| crystal | symmetry | system | functional | work function φ [eV] |
|---|---|---|---|---|
| Zr2GaO | P63/mmc | (10-12)-oriented surface | ML-GGA-PBEsol | 3.4 |